However they are worded, all statements below give machine-learned estimates of the named method's results, not calculations or measurements. Some random noise has been added.

ML-r2SCAN+rVV10 puts the relaxed work of separation (cost per unit area of detaching the film, with the impurity on the more favourable face) for the Ir(001)/pseudobrookite-type Ta3N5(011) junction incorporating 13.4 F atoms per square nanometre (remark: this method failed its lab check) at about 2.2 J/m².
Method: ML-r2SCAN; property: segregation energy (minimum dopant energy over interface sites minus its energy within the semiconductor); structure: the Re/SiGe(110) interface with a substitutional In atom (remark: an idealized interface); value: -0.9 eV.
Question: For a single Cr atom replacing Ge with substitutional O on the Si site as its nearest neighbour in SiGe, ordered as zinc blende (the real alloy is random), what is the binding energy (energy released when two neutral defects form a neutral pair) in ML-HSE06? Answer: about 2.3 eV.
In the ML-HSE06 description of the nearest-neighbour pair of an extra Li atom between lattice sites and the Nb_i defect in α-Al2O3, the association energy (energy released on pairing, with all species neutral) is 0.09 eV.
According to ML-r2SCAN+rVV10, the relaxed work of separation (impurity left on the energetically preferred surface) for NiAl(110)/Al-ended 211 MAX-type Ti2AlC(0001) with N impurities at 4.5e14 cm⁻² between film and substrate (remark: this method has passed no lab check, and failed one on pairs that react) equals 1.90 J/m2.
For vanadium occupying one La site directly beside the Al-on-La substitution in hexagonal La2O3 (remark: all defects neutral), ML-HSE06 gives the defect-defect binding energy as about 0.55 eV.
The ML-r2SCAN value of the dopant segregation energy (best interface site relative to the semiconductor interior, negative if the interface is preferred) for the Mn interstitial at the boundary between Si(110) and a film of Sn (remark: an idealized interface) is -1.9 eV.
The entry for the nearest-neighbour configuration of one Nb atom in place of a host Si atom and interstitial Pd in SiGe (F-43m) records the ML-HSE06 complex binding energy (sum of the two neutral formation energies minus that of the neutral pair) as 0.82 eV.
In ML-HSE06, the defect binding energy (pair and separate parts all uncharged, positive means bound) associated with H substituting for O and a single Cr interstitial side by side in monoclinic HfO2 is about 3.0 eV.
The neutral-pair binding energy obtained with ML-HSE06 for Fe substituting for Ga directly beside Fe at an interstitial site in GaN (P63mc) is 1.9 eV.
The interstitial trapping energy (energy before capture minus energy after, neutral charge states throughout) obtained with ML-HSE06 for the complex formed when Co at an interstitial site joins a single S3V defect in Si is about 1.45 eV.
Method: ML-HSE06; property: defect-pair binding energy; structure: MoS2 (P63/mmc) with Pd occupying one Mo site sitting right next to H on the S sublattice (remark: all defects neutral); value: 1.5 eV.
In ML-HSE06, the binding energy (cost of moving the two defects far apart, all species neutral) associated with a single Y atom replacing Ge directly beside interstitial Ru in SiGe (F-43m) is about 2.4 eV.
For a complex of an interstitial Sc atom and an interstitial Pt atom at nearest-neighbour separation in AlN, the defect binding energy (pair and separate parts all uncharged, positive means bound) expected from ML-HSE06 is about 2.7 eV.
